Machine-learning estimates, not calculations

[ML-estimated r²SCAN+rVV10] Fm-3m La(100) on Im-3m K(110): work of separation (WoS) = 0.5 J/m2
[ML-estimated r²SCAN+rVV10] Fm-3m Co(110) on Fd-3m Lu2Sn2O7(110) (remark: this method failed a lab check: work of separation): work of separation (WoS) = 1.39 J/m2
[ML-estimated r²SCAN+rVV10] tetragonal CuGaTe2(110)/cubic ZnS(110) interface: work of separation (WoS) = 0.22 J/m2
[ML-estimated r²SCAN+rVV10] trigonal PtSe2(0001)/hexagonal TaS2(0001) interface: work of separation (WoS) = 0.36 J/m2
[ML-estimated r²SCAN+rVV10] P63/mmc Mo2GaC(10-12) on P42/mnm GeO2(110) (remark: this method failed a lab check: work of separation): work of separation (WoS) = 1.61 J/m2
[ML-estimated r²SCAN+rVV10] Im-3m Cs(100) on Fm-3m PbF2(110) (remark: this method failed a lab check: work of separation): work of separation (WoS) = 0.4 J/m2
[ML-estimated r²SCAN+rVV10] hexagonal Sc5Ge3(10-10)/orthorhombic InI(010) interface (remark: this method failed a lab check: work of separation): work of separation (WoS) = 1.23 J/m2
[ML-estimated r²SCAN+rVV10] cubic ScSb(100)/hexagonal Sr(10-11) interface: work of separation (WoS) = 1.19 J/m2
[ML-estimated r²SCAN+rVV10] I-42d CaGeN2(001) on R-3m CaCN2(01-12): work of separation (WoS) = 1.08 J/m2
[ML-estimated r²SCAN+rVV10] hexagonal Hf2S(0001)/monoclinic NbSb2(10-1) interface: work of separation (WoS) = 2.67 J/m2
[ML-estimated r²SCAN+rVV10] tetragonal NbP(001)/cubic Ca(111) interface: work of separation (WoS) = 2.26 J/m2
[ML-estimated r²SCAN+rVV10] tetragonal NbTe4(100)/cubic PtSn2(110) interface: work of separation (WoS) = 0.62 J/m2
[ML-estimated r²SCAN+rVV10] cubic TiN(100)/TaN(11-20) (P-62m) interface: work of separation (WoS) = 3.04 J/m2
[ML-estimated r²SCAN+rVV10] tetragonal CsAuCl3(001)/scheelite CaWO4(001) interface: work of separation (WoS) = 0.22 J/m2
[ML-estimated r²SCAN+rVV10] Pm-3m SrTl(110) on Pmc21 ScAlN2(010) [wurtzite (10-10)] (remark: this method failed a lab check: work of separation): work of separation (WoS) = 1.39 J/m2
[ML-estimated r²SCAN+rVV10] P-6m2 WC(10-10) on P6/mmm ScB2(11-20): work of separation (WoS) = 4.25 J/m2
[ML-estimated r²SCAN+rVV10] R-3m Ti5Al2C3(0001) on Pm-3m RbHgF3(110) (remark: this method failed a lab check: work of separation): work of separation (WoS) = 4.84 J/m2
[ML-estimated r²SCAN+rVV10] hexagonal Zr(10-10)/rhombohedral YOF(0001) interface (remark: this method failed a lab check: work of separation): work of separation (WoS) = 1.01 J/m2
[ML-estimated r²SCAN+rVV10] P4/mmm NbIr(110) on Cmcm La3TaO7(100) (remark: this method failed a lab check: work of separation): work of separation (WoS) = 1.74 J/m2
[ML-estimated r²SCAN+rVV10] rhombohedral NaYS2(0001)/tetragonal YPO4(100) interface: work of separation (WoS) = 0.41 J/m2
[ML-estimated r²SCAN+rVV10] tetragonal TaO2(110)/cubic ZrIr3(100) interface: work of separation (WoS) = 2.47 J/m2
[ML-estimated r²SCAN+rVV10] cubic YSb(100)/tetragonal TiAl(110) interface: work of separation (WoS) = 1.63 J/m2
[ML-estimated r²SCAN+rVV10] wurtzite CuI(10-10)/scheelite-type ZrGeO4(112) interface: work of separation (WoS) = 0.38 J/m2
[ML-estimated r²SCAN+rVV10] cubic ZrMo2(110)/cubic AgCl(110) interface (remark: this method failed a lab check: work of separation): work of separation (WoS) = 2.66 J/m2
[ML-estimated r²SCAN+rVV10] δ-NbN(100)/α2-Ti3Al(10-10) interface: work of separation (WoS) = 3.44 J/m2
[ML-estimated r²SCAN+rVV10] trigonal NiTe2(0001)/rhombohedral Pd20Te7(11-20) interface: work of separation (WoS) = 1.29 J/m2
[ML-estimated r²SCAN+rVV10] rock-salt TbTe(100)/antiperovskite Ti3InN(100) interface: work of separation (WoS) = 2.04 J/m2
[ML-estimated r²SCAN+rVV10] cubic Ca(110)/trigonal CaCd2Sb2(0001) interface (remark: this method failed a lab check: work of separation): work of separation (WoS) = 1.7 J/m2
[ML-estimated r²SCAN+rVV10] tetragonal Ti2N(210)/bcc Mo(100) interface: work of separation (WoS) = 4.63 J/m2
[ML-estimated r²SCAN+rVV10] orthorhombic ZrSi(111)/rock-salt TbTe(100) interface: work of separation (WoS) = 1.24 J/m2
[ML-estimated r²SCAN+rVV10] bcc Mo(110)/trigonal Ge2Sb2Te5(0001) interface (remark: this method failed a lab check: work of separation): work of separation (WoS) = 2.17 J/m2
[ML-estimated r²SCAN+rVV10] I4/mmm Cs2HgO2(001) on F-43m BeS(110): work of separation (WoS) = 0.28 J/m2